Ti12H12KN3O3S [P-1] by ML-r2SCAN+rVV10 -> C13 55 GPa
HfInCo [Imma] by ML-r²SCAN -> predicted Eg^SOC 0.00 eV